A fitted model's guesses for real and hypothetical materials:

We ran ML-r2SCAN+rVV10 on a film of Sr (101̄1) on BaSrTi₂O₆ (100) [perovskite (110)] (remark: this method failed a lab check) and found that its work of separation is 1.79 J/m^2. We ran ML-r2SCAN+rVV10 on a film of perovskite CaSnO₃ (001) on BaSiN₂ (010) (remark: this method failed a lab check) and found that its work of separation is 0.62 J/m^2. We ran ML-r2SCAN+rVV10 on I-42d CuInS2(101) on P42/mnm NiF2(100) (remark: this method failed a lab check) and found that its work of separation is 0.67 J/m^2. We ran ML-r2SCAN+rVV10 on a film of Pt (110) on Ca₃Ti₂O₇ (100) (remark: this method failed a lab check) and found that its work of separation is 1.69 J/m^2. We ran ML-r2SCAN+rVV10 on R-3 MnTiO3(0001) on P-31c Ti6O(0001) (remark: this method failed a lab check) and found that its work of separation is 3.17 J/m^2. We ran ML-r2SCAN+rVV10 on a film of SiO₂ (100) (I4̄2d) on RbLuS₂ (101̄1), coincidence cell 3 (remark: this method failed a lab check) and found that its work of separation is 1.40 J/m^2. When a film of VNi₃ (112) on YGa₂ (0001) is calculated with ML-r2SCAN+rVV10 (remark: this method failed a lab check), the work of separation is 3.60 J/m^2. When a film of Ni₃Sn₄ (201̄) on RhSi (111) is calculated with ML-r2SCAN+rVV10 (remark: this method failed a lab check), the work of separation is 2.86 J/m^2. We ran ML-r2SCAN+rVV10 on Fm-3m Cu(111) on Pm-3n V3Sn(100) (remark: this method failed a lab check) and found that its work of separation is 3.09 J/m^2. We ran ML-r2SCAN+rVV10 on a film of NiPS₃ (001) on BaF₂ (110) (remark: this method failed a lab check) and found that its work of separation is 0.23 J/m^2. We ran ML-r2SCAN+rVV10 on C2/m TaTe2(20-1) on P3121 IrGe4(10-11) (remark: this method failed a lab check) and found that its work of separation is 0.77 J/m^2. We ran ML-r2SCAN+rVV10 on a film of Sr₂Ge (100) on AlNbO₄ (001) (remark: this method failed a lab check) and found that its work of separation is 0.73 J/m^2. We ran ML-r2SCAN+rVV10 on a film of Ge (111) on Fe₃O₄ (111) (remark: this method failed a lab check) and found that its work of separation is 1.82 J/m^2. When a film of RuAl₂ (001) on InP (110) is calculated with ML-r2SCAN+rVV10 (remark: this method failed a lab check), the work of separation is 1.73 J/m^2. When a film of TiW (110) [bcc (110)] on hexagonal BN (0001), coincidence cell 2 is calculated with ML-r2SCAN+rVV10 (remark: this method failed a lab check), the work of separation is 0.58 J/m^2. We ran ML-r2SCAN+rVV10 on C2/m TaAs2(20-1) on Im-3 IrP3(100) (remark: this method failed a lab check) and found that its work of separation is 1.70 J/m^2. We ran ML-r2SCAN+rVV10 on Cmc21 SrBi2Ta2O9(100) on Fdd2 Sr3As4(110) (remark: this method failed a lab check) and found that its work of separation is 1.25 J/m^2. We ran ML-r2SCAN+rVV10 on a film of SrCN₂ (011̄2) on CuBS₂ (110) (remark: this method failed a lab check) and found that its work of separation is 0.69 J/m^2. We ran ML-r2SCAN+rVV10 on a film of In (110) on ScPd₃ (100) (remark: this method failed a lab check) and found that its work of separation is 2.94 J/m^2. We ran ML-r2SCAN+rVV10 on a film of Nb₃Ge (100) on cubic CuI (110) (remark: this method failed a lab check) and found that its work of separation is 1.73 J/m^2. When a film of GaAs (110) on InGaZnO₄ (112̄0) is calculated with ML-r2SCAN+rVV10 (remark: this method failed a lab check), the work of separation is 0.97 J/m^2. We ran ML-r2SCAN+rVV10 on a film of RuO₂ (100) on Sc₃InN (110), coincidence cell 2 (remark: this method failed a lab check) and found that its work of separation is 4.94 J/m^2. We ran ML-r2SCAN+rVV10 on a film of LuIr₂ (111) on Cu (111) (remark: this method failed a lab check) and found that its work of separation is 3.64 J/m^2. We ran ML-r2SCAN+rVV10 on a film of BeO (112̄0) on ThTe (110) (remark: this method failed a lab check) and found that its work of separation is 0.93 J/m^2.